Estimates from a network trained on simulations for materials that may not exist (not calculations).

When Sc₂S₅ [C2/c] is calculated with ML-r²SCAN and r²SCAN+rVV10, the electronic part of the relative permittivity (εel) is 8.3.
We ran ML-HSE06 hybrid DFT on Tl3SrNbO5 [Cm] and found that its electronic part of the relative permittivity (εel) is 4.76.
When GeVO₄ [I4₁/amd] is calculated with ML-r2SCAN meta-GGA, the electronic part of the relative permittivity (εel) is 5.65.
When potassium tetrafluorobromate [Immm] is calculated with ML-r2SCAN meta-GGA, the electronic part of the relative permittivity (εel) is 2.31.
When BiVSeO₆ [P2₁2₁2] is calculated with ML-r2SCAN meta-GGA, the high-frequency dielectric constant ε∞ (r2SCAN) is 5.01.
When LaCu₂ScO₂Se₂ [P4mm] is calculated with ML-HSE06 hybrid DFT, the electronic part of the relative permittivity (εel) is 7.17.
We ran ML-HSE06 hybrid DFT on SrSc₂ZrO₆ [P2₁/c] and found that its electronic part of the relative permittivity (εel) is 3.89.
We ran ML-HSE06, on the structure from r²SCAN+U on LaGdCuSnO₆ [P2₁/m] and found that its electronic part of the relative permittivity (εel) is 4.39.